These calculated values have been blurred a little, so none is exact.

Based on approximate r2SCAN+rVV10, the work of separation (WoS) for cubic YSe (100) with an orthorhombic perovskite SrRuO3 (010) overlayer is estimated at about 4.56 J/m^2.
What does approximate HSE06 + spin-orbit coupling give for the valence-band offset (GaSb minus In0.8125Al0.1875As) of the GaSb/Al0.1875In0.8125As heterojunction, strained to GaSb (110)? about 0.7 eV.
Q: What is the approximate r2SCAN unrelaxed work of adhesion for crystalline Be on amorphous ZrO2 with 4.5 O/nm² between them (remark: a learned potential made the glass)? A: about 3.1 J/m^2.
This section concerns Hf(Y)-v(O) in cubic Y2O3, whose charge-state transition level (1+/2+) referenced to the VBM in approximate r2SCAN is 2.9 eV.
Approximate r2SCAN Eb for Mo(W)⁰ + v(Se)¹⁻ ⇌ (Mo(W)–v(Se))¹⁻ (positive = bound) for Mo(W)-v(Se) in 2H-WSe2: about -0.12 eV.
If you need the migration energy along [0 0 1] for Cl migration by the interstitial mechanism in HfSiO4 (I41/amd, zircon-type, charge -1) (remark: In r2SCAN a form with the displaced host atom further from the guest, or the host further rearranged, lies up to 0.6 eV below the lowest compact form), approximate r2SCAN gives about 0.13 eV.
For the charge-state transition level (3+/5+) referenced to the VBM of S on O's site next to interstitial H in monoclinic HfO2 (P21/c) (remark: S_O–H_i(+5) may not be converged; a level of S_O–H_i may be missing), approximate r2SCAN yields 0.80 eV.
Entry for N(Si)-Pt(Si) in Si (remark: N_Si–Pt_Si(-1) has rearranged away from the named sites): approximate HSE06 metastable charge-state transition level (1-/0) under the CBM = about 0.74 eV.
Turning to Y migration by the vacancy mechanism in GeO2 (P42/mnm, rutile, on Ge's site, paired with a vacancy of Ge, charge -5) (remark: The guest and the vacancy have formal charges of one sign, so they may repel, and be kept together only by the definition), the approximate r2SCAN 3D migration energy Em (upper bound) amounts to about 2.6 eV.
The segregation energy from bulk Si0.75Ge0.25 that approximate HSE06 assigns to Li in an interfacial interstitial site of the Si0.75Ge0.25/Si(001) heterostructure (1.69×10¹⁴ cm⁻²) (remark: the alloy is an ordered stand-in) is -0.04 eV.
When Bi_As at the In0.5Al0.5As/In0.5Ga0.5As(001) interface (0.72×10¹⁴ cm⁻²) is treated with approximate r2SCAN, the band offset shift (In0.5Al0.5As − In0.5Ga0.5As) is -0.01 eV.
For diffusion of interstitial palladium in polar orthorhombic HfO2 (+2 charge state), the migration energy along [0 0 1] at the approximate HSE06 level of theory is about 2.5 eV.
